Rough figures, taken from calculations and perturbed at random

baddeleyite-type HfO2, Mg substituting for Hf beside Ba on the Hf site by approximate HSE06 (remark: the host may rearrange around Ba_Hf–Mg_Hf(0); the host may rearrange around Ba_Hf–Mg_Hf(-2)) -> ε(0/-2) measured down from the conduction band edge 4.74 eV